Estimates from a network trained on simulations for materials that may not exist

Compound	Symmetry	Case	Method	E_vac − E_VBM [eV]
Sr16Sc8Pa7SbO48	P21/c	(011) surface, from the bulk band edges	ML-hybrid DFT (HSE06)	5.68
Mg2P2O7	P-1	(100) surface, from the bulk band edges	ML-DFT (r2SCAN)	8.35
zirconium(IV) iodide (ZrI4)	P2/c	(010) surface, from the bulk band edges	ML-hybrid DFT (HSE06)	6.71
baria (BaO)	Pbcm	(100) surface, from the bulk band edges	ML-r2SCAN+rVV10	3.10
C2H6O6V2Pu (100) surface	P2_1/c	from the bulk band edges	ML-hybrid DFT (HSE06)	5.47
Ba2Zn3As2O2 (101) surface	I4/mmm	from the bulk band edges	ML-hybrid DFT (HSE06)	4.07
lithium europium tetraphosphate (LiEuP4O12)	C2/c	(100) surface, from the bulk band edges	ML-hybrid DFT (HSE06)	9.73
Gd2O3	C2/m	(20-1) surface, from the bulk band edges	ML-hybrid DFT (HSE06)	7.00
SrCaCrNbO6 (010) surface	Pc	from the bulk band edges	ML-r2SCAN+U	5.77
Ba2MgZn3Te4S18 (001) surface	I-42m	from the bulk band edges	ML-hybrid DFT (HSE06)	6.28
Ba3ZnCr2O9 (0001) surface	P6_3/mmc	from the bulk band edges	ML-hybrid DFT (HSE06)	5.11
SrPaUS6 (10-10) surface	P-31c	from the bulk band edges	ML-hybrid DFT (HSE06)	6.29
CsAsOF4 (001) surface	P2_1/c	from the bulk band edges	ML-hybrid DFT (HSE06)	8.40
Cs4Si9GeS10 (10-1) surface	P2	from the bulk band edges	ML-hybrid DFT (HSE06)	4.23
Sr3SeO6	P21/c	(10-3) surface, from the bulk band edges	ML-DFT (r2SCAN)	5.88
TcMo2S4 (010) surface	P-1	from the bulk band edges	ML-hybrid DFT (HSE06)	5.56